Estimates from a network trained on simulations for materials that may not exist (not calculations)

formula	functional	remark	Schottky barrier to the conduction band [eV]
hexagonal Zn(0001)/monoclinic Bi₂In₄S₉(001)	ML-r2SCAN+rVV10 with HSE06 band edges	this method failed a lab check	0.49
cubic ScPt(110)/tetragonal PtS(101)	ML-r2SCAN+rVV10 with HSE06 band edges	this method failed a lab check	0.63
monoclinic MoTe₂(001)/cubic ZrOS(110)	ML-r2SCAN+rVV10 with HSE06 band edges	this method failed a lab check	1.55
P63/mmc C(0001) on Cmc21 Ca3Ti2O7(100)	ML-r2SCAN+rVV10 with HSE06 band edges	this method failed a lab check	2.96
rock-salt NbN(100)/cubic InP(100), coincidence cell 2	ML-r2SCAN+rVV10 with HSE06 band edges	this method failed a lab check	0.27
hexagonal MgB₂(0001)/chalcopyrite CuInTe₂(110)	ML-r2SCAN+rVV10 with HSE06 band edges	this method failed a lab check	0.24
P-3m1 Ag2F(01-11) on P21/c Mg3P2O8(011)	ML-r2SCAN+rVV10 with HSE06 band edges	this method failed a lab check	3.57
P63/mmc Ti3Al(0001) on P63/mmc Al5C3N(0001)	ML-r2SCAN+rVV10 with HSE06 band edges	this method failed a lab check	0.47
B1 ThSe(100)/chalcopyrite AgInTe₂(001)	ML-r2SCAN+rVV10 with HSE06 band edges	this method failed a lab check	0.36
I4/mmm MoSi2(001) on R-3m CaGa2As2(10-14)	ML-r2SCAN+rVV10 with HSE06 band edges	this method failed a lab check	0.81
TaN(101̄0) (P6̄m2)/rhombohedral Bi₂Te₂S(0001)	ML-r2SCAN+rVV10 with HSE06 band edges	this method failed a lab check	0.14
B2 LiTl(110)/orthorhombic FeSi₂(110)	ML-r2SCAN+rVV10 with HSE06 band edges	this method failed a lab check	1.18
face-centered cubic Au(100)/cubic InP(100)	ML-r2SCAN+rVV10 with HSE06 band edges	this method failed a lab check	0.56
TiSi₂(010) (Cmcm)/rhombohedral AgInO₂(011̄2)	ML-r2SCAN+rVV10 with HSE06 band edges	this method failed a lab check	-0.17
Fm-3m TaN(100) on I4mm BaSrTi2O6(110) [perovskite (100)]	ML-r2SCAN+rVV10 with HSE06 band edges	this method failed a lab check	0.09
delafossite PtCoO₂(0001)/B3 AlSb(110)	ML-r2SCAN+rVV10 with HSE06 band edges	this method failed a lab check	0.96
tetragonal BaNb₇O₉(001)/β-BaB₂O₄(112̄0)	ML-r2SCAN+rVV10 with HSE06 band edges	this method failed a lab check	1.98
Pm-3m CoGa(110) on P4/nmm LaSF(001)	ML-r2SCAN+rVV10 with HSE06 band edges	this method failed a lab check	-0.14
hexagonal Pt₂Si₃(0001)/tetragonal BaO₂(001)	ML-r2SCAN+rVV10 with HSE06 band edges	this method failed a lab check	2.41
hexagonal Re(0001)/tetragonal MgSiAs₂(001)	ML-r2SCAN+rVV10 with HSE06 band edges	this method failed a lab check	0.99
Fm-3m ZrB12(110) on P212121 BaSiO3(001)	ML-r2SCAN+rVV10 with HSE06 band edges	this method failed a lab check	1.45
orthorhombic Ni₂Si(101)/orthorhombic KO(111)	ML-r2SCAN+rVV10 with HSE06 band edges	this method failed a lab check	3.40
W5Si3-type V₅Si₃(101)/cubic PbTiO₃(100)	ML-r2SCAN+rVV10 with HSE06 band edges	this method failed a lab check	0.24
Pnma NiSi(001) on R-3m LaCuO2(11-20), fit 3	ML-r2SCAN+rVV10 with HSE06 band edges	this method failed a lab check	1.02